Rough figures, taken from calculations and perturbed at random

Compound, Symmetry, System, Functional, Remark, Result
rutile TiO2, -, "Mo diffusing interstitially, 6+ charge state", approximate HSE, "r2SCAN's barrier changed by +0.97 eV from the smaller supercell to the larger, so it may not be converged in the cell's size", migration energy barrier along the [1 -1 0] direction 1.05 eV
tetragonal SrTiO3, I4/mcm, Nb on Ti's site next to a vacancy of O, approximate HSE, "sensitive to the host's soft mode; the perfect host can distort, which the reference lacks", pair binding energy for E_F at midgap (isolated defects minus complex) -0.52 eV
HfZrO4, "Pc, #7", "complex formed by a W substitutional on Hf and a native O interstitial, alloy with ordered site occupancy", approximate HSE, W_Hf–O_i(-5) may not be converged; some electrons of W_Hf–O_i(-5) may be the host's own; some electrons of W_Hf(-3) may be the host's own, pair binding energy for W_Hf^{3-} + O_i^{2-} ⇌ (W_Hf–O_i)^{5-} (isolated defects minus complex) 0.12 eV
2H-WS2, -, complex formed by a C substitutional on S and a Re substitutional on W, approximate HSE, the donor level of Re_W is probably too deep, pair binding energy for C_S^{-} + Re_W^{0} ⇌ (C_S–Re_W)^{-} (isolated defects minus complex) 0.7 eV
monoclinic ZrO2, -, "Na diffusing interstitially, 1+ charge state", approximate HSE, -, migration barrier in the (-1 0 2) plane 2.37 eV
hcp Ti, -, C diffusing interstitially, approximate r²SCAN, -, migration barrier in the (0 0 1) plane 2.01 eV
monoclinic HfO2, -, complex formed by a F substitutional on O and a Si substitutional on Hf, approximate HSE, -, pair binding energy for neutral pair from neutral constituents (isolated defects minus complex) 1.49 eV
2H-MoS2, P63/mmc, N on S's site next to O on S's site, approximate HSE, -, pair binding energy for N_S^{-} + O_S^{0} ⇌ (N_S–O_S)^{-} (isolated defects minus complex) -0.27 eV
CdTe, F-43m, "W migration by the interstitial mechanism, zinc-blende, charge +1, unpaired electrons: 3", approximate r²SCAN, "The search reached its limit of time before it had tried every likely hop, so a lower path is likelier than usual; If the spin changes on the way, to 5 unpaired electrons, the barrier in r2SCAN could be as low as 0.75 eV", migration barrier for 3D diffusion 0.66 eV
2H-AlN, -, complex formed by a Ga substitutional on Al and a native N interstitial, approximate HSE, -, ε(2+/+) − E_v 0.79 eV
low quartz (SiO2), -, complex formed by a B substitutional on Si and a K interstitial, approximate HSE, -, ε(+/0) − E_v 1.37 eV
zinc-blende GaSb, "F-43m, #216", complex formed by a Be substitutional on Ga and a Si substitutional on Sb, approximate HSE, -, pair binding energy for neutral pair from neutral constituents (isolated defects minus complex) -0.56 eV
CuAu-I ordered InGaAs2, -, "complex formed by a Si substitutional on Ga and a Sn substitutional on In, alloy with ordered site occupancy", approximate HSE, -, pair binding energy for neutral pair from neutral constituents (isolated defects minus complex) -0.39 eV
rutile SnO2, -, In substitutional on Sn, approximate HSE, -, ε(0/−) − E_v 0.42 eV
alpha-Al2O3, "R-3c, #167", complex formed by a La substitutional on Al and an Y substitutional on Al, approximate HSE, -, pair binding energy for La_Al^{+} + Y_Al^{0} ⇌ (La_Al–Y_Al)^{+} (isolated defects minus complex) 0.53 eV
hexagonal GaN, -, complex formed by a Ge substitutional on Ga and a vacant Ga site, approximate HSE, -, pair binding energy for Ge_Ga^{+} + Va_Ga^{3-} ⇌ (Ge_Ga–Va_Ga)^{2-} (isolated defects minus complex) 1.35 eV
Ge-I, -, complex formed by a substitutional B dopant and a substitutional B dopant, approximate HSE, -, pair binding energy for E_F at the VBM (isolated defects minus complex) -0.81 eV
ordered zinc-blende SiGe, -, "Ni diffusing interstitially, neutral charge state", approximate r²SCAN, -, migration barrier for 3D diffusion 0.53 eV
monoclinic Ga2O3, -, complex formed by a Fe substitutional on Ga and a Si substitutional on Ga, approximate HSE, -, pair binding energy for Fe_Ga^{+} + Si_Ga^{+} ⇌ (Fe_Ga–Si_Ga)^{2+} (isolated defects minus complex) -0.65 eV
beta-Si3N4, "P63/m, #176", complex formed by a Hf substitutional on Si and a vacant N site, approximate HSE, -, pair binding energy for Hf_Si^{0} + Va_N^{-} ⇌ (Hf_Si–Va_N)^{-} (isolated defects minus complex) 2.15 eV
bixbyite Sc2O3, -, "Ge diffusing interstitially, 4+ charge state", approximate HSE, -, migration barrier for 3D diffusion 1.98 eV
WC-type TaN, -, vacancy-assisted diffusion of substitutional Pt on Ta sites, approximate r²SCAN, -, migration barrier in the (0 0 1) plane 2.96 eV
zinc-blende AlAs, "F-43m, #216", complex formed by a vacant Al site and a H interstitial, approximate HSE, v_Al–H_i can rearrange into a lower defect; v_Al can rearrange into a lower defect, pair binding energy for Va_Al^{0} + H_i^{+} ⇌ (Va_Al–H_i)^{+} (isolated defects minus complex) 1.69 eV
cuprite (Cu2O), -, complex formed by a Mg substitutional on Cu and a H interstitial, approximate HSE, the host may rearrange around Mg_Cu–H_i(0); the host may rearrange around H_i(-1), pair binding energy for Mg_Cu^{+} + H_i^{-} ⇌ (Mg_Cu–H_i)^{0} (isolated defects minus complex) 2.17 eV
wurtzite BeO, -, complex formed by a F substitutional on O and a vacant Be site, approximate HSE, -, pair binding energy for F_O^{+} + Va_Be^{0} ⇌ (F_O–Va_Be)^{+} (isolated defects minus complex) 1.26 eV
InGaZnO4, P2/m, "Ga on Zn's site next to Mg on Zn's site, an ordered alloy", approximate HSE, -, pair binding energy for E_F at the VBM (isolated defects minus complex) 0.09 eV
ZrSiO4, I41/amd, "Be migration by the interstitial mechanism, zircon-type, charge +2", approximate HSE, -, migration energy barrier along the [0 0 1] direction 0.55 eV
diamond (C), -, complex formed by a substitutional B dopant and a substitutional Si dopant, approximate HSE, -, ε(+/0) − E_v 0.33 eV
wurtzite ZnO, "P63mc, #186", complex formed by a Li substitutional on Zn and a vacant O site, approximate HSE, Li_Zn probably holds its hole too weakly here, pair binding energy for Li_Zn^{-} + Va_O^{0} ⇌ (Li_Zn–Va_O)^{-} (isolated defects minus complex) 0.01 eV
hexagonal La2O3, -, complex formed by a N substitutional on O and a Sr substitutional on La, approximate HSE, the host may rearrange around N_O–Sr_La(+4); N_O–Sr_La(+4) may not be converged; the host may rearrange around N_O(+5); N_O(+5) may not be converged, pair binding energy for N_O^{5+} + Sr_La^{-} ⇌ (N_O–Sr_La)^{4+} (isolated defects minus complex) 1.32 eV
zinc-blende GaAs, F-43m, In on Ga's site next to a vacancy of Ga, approximate HSE, In_Ga–v_Ga can rearrange into a lower defect, ε(0/−) − E_v 0.18 eV
sinoite (Si2N2O), -, P substitutional on Si, approximate HSE, some electrons of P_Si(-3) may be the host's own, E_c − ε(−/3−) 0.52 eV